Properties predicted by machine learning for known or invented materials (not simulated directly):

Crystal; Space group; Case; Functional; Remark; IP [eV]
Fr₃DyAs₂S₈ (110) surface; C2/c; from the bulk band edges; ML-HSE06; 4f levels left out; 6.0
Ba₄La₂YGaO₁₀ (110) surface; P2₁3; from the bulk band edges; ML-r2SCAN+rVV10; -; 4.1
sodium erbium tetrafluoride (110) surface; P2/c; from the bulk band edges; ML-HSE06; 4f levels left out; 10.1
potassium bismuthate (101̄2) surface; P3̄1c; from the bulk band edges; ML-r²SCAN; -; 6.9
CaGa₂C₂ (011) surface; Cmce; from the bulk band edges; ML-r²SCAN; -; 3.7
MgBeTe₂ (101) surface; I4̄2d; from the bulk band edges; ML-HSE06; -; 6.2
CaLaFeVO₆ (001) surface; P1; from the bulk band edges; ML-r2SCAN+U; -; 3.8
Al₁₅C₈SbS₈ (001) surface; C2; from the bulk band edges; ML-HSE06; -; 5.3
KBa₃SiS₃ (100) surface; Pban; from the bulk band edges; ML-r2SCAN+rVV10; -; 2.8
Al₂WO₅ (112̄0) surface; R3m; from the bulk band edges; ML-HSE06; -; 5.5
CsSbSe2; P21/c; (10-2) surface, from the bulk band edges; ML-HSE06; -; 4.6
C₁₈H₁₇FN₂O (001) surface; P1̄; from the bulk band edges; ML-HSE06; -; 5.9